# Surrogate-model predictions for real and hypothetical materials (not simulated directly)

When TaAlSrBaO6 (space group F-43m, cubic) is calculated with ML-r2SCAN, quasi-harmonic to first order, the mean linear thermal expansion at 300 K by r2SCAN is 8.5 10⁻⁶/K.
We ran ML-r2SCAN, quasi-harmonic to first order on In5Y3O12 (space group Ia-3d, cubic) and found that its mean linear thermal expansion at 300 K by r2SCAN is 9.4 10⁻⁶/K.
We ran ML-r2SCAN, quasi-harmonic to first order on magnesium carbodiimide (space group C2, monoclinic) and found that its mean linear thermal expansion at 300 K by r2SCAN is 8.4 10⁻⁶/K.
We ran ML-r2SCAN, quasi-harmonic to first order on Tb5Sn2H15Rh3 (space group Cmce) and found that its mean linear thermal expansion at 300 K by r2SCAN is 13.5 10⁻⁶/K.
We ran ML-r2SCAN, quasi-harmonic to first order on Cd2BeRb6Si3O12 (space group F-43m, cubic) and found that its mean linear thermal expansion at 300 K by r2SCAN is 12.6 10⁻⁶/K.
When As2S3O12 (space group C2/c, monoclinic) is calculated with ML-r2SCAN, quasi-harmonic to first order, the mean linear thermal expansion at 300 K by r2SCAN is 21.5 10⁻⁶/K.
We ran ML-r2SCAN meta-GGA on FeGd4 (space group Cm, monoclinic) and found that its mean linear thermal expansion at 300 K is 11.3 ppm/K.
We ran ML-r2SCAN, quasi-harmonic to first order on PdMnFeS4 (space group Cccm) and found that its mean linear thermal expansion at 300 K by r2SCAN is 10.6 10⁻⁶/K.
We ran ML-r2SCAN meta-GGA on Al5Ca3 (space group P6_3/mmc, hexagonal) and found that its mean linear thermal expansion at 300 K is 15.5 ppm/K.
We ran ML-r2SCAN, quasi-harmonic to first order on Sr7CaAl12O26 (space group I-43m) and found that its mean linear thermal expansion at 300 K by r2SCAN is 3.4 10⁻⁶/K.
We ran ML-r2SCAN+U on indium(II) oxide (space group C2/c, monoclinic) and found that its mean linear thermal expansion at 300 K is 6.6 ppm/K.
We ran ML-r2SCAN+rVV10, quasi-harmonic to first order on In7Zn2BSb8S2 (space group P1, triclinic) and found that its mean linear thermal expansion at 300 K by r2SCAN is 6.3 10⁻⁶/K.
When La3Sr3Ge2CN (space group P3m1, trigonal) is calculated with ML-r2SCAN meta-GGA, the mean linear thermal expansion at 300 K is 10.9 ppm/K.
When Cu2BaSi (space group P2_1/c, monoclinic) is calculated with ML-r2SCAN, quasi-harmonic to first order, the mean linear thermal expansion at 300 K by r2SCAN is 15.0 10⁻⁶/K.
We ran ML-r2SCAN meta-GGA on NiSr4O5 (space group Cm, monoclinic) and found that its mean linear thermal expansion at 300 K is 13.6 ppm/K.
We ran ML-r2SCAN meta-GGA on WCo2In2S6 (space group I4/m, tetragonal) and found that its mean linear thermal expansion at 300 K is 16.8 ppm/K.
When Li8TaAs7O24 (space group R3) is calculated with ML-r2SCAN meta-GGA, the mean linear thermal expansion at 300 K is 10.7 ppm/K.
When V2Al4O9 (space group P-3c1, trigonal) is calculated with ML-r2SCAN+U, the mean linear thermal expansion at 300 K is 6.2 ppm/K.
We ran ML-r2SCAN, quasi-harmonic to first order on Zr3FeB4 (space group Pmmm) and found that its mean linear thermal expansion at 300 K by r2SCAN is 6.1 10⁻⁶/K.
We ran ML-r2SCAN+rVV10, quasi-harmonic to first order on Al2Ga2Sb3As (space group C2, monoclinic) and found that its mean linear thermal expansion at 300 K by r2SCAN is 5.6 10⁻⁶/K.
We ran ML-r2SCAN, quasi-harmonic to first order on HfCaO2 (space group P6_3/mmc, hexagonal) and found that its mean linear thermal expansion at 300 K by r2SCAN is 8.4 10⁻⁶/K.
We ran ML-r2SCAN, quasi-harmonic to first order on Y2Pd2O7 (space group Fd-3m) and found that its mean linear thermal expansion at 300 K by r2SCAN is 7.0 10⁻⁶/K.
When AlHg2CuF4 (space group I-4, tetragonal) is calculated with ML-r2SCAN, quasi-harmonic to first order, the mean linear thermal expansion at 300 K by r2SCAN is 22.5 10⁻⁶/K.
When LaYO3 (space group Cmcm, orthorhombic) is calculated with ML-r2SCAN meta-GGA, the mean linear thermal expansion at 300 K is 9.2 ppm/K.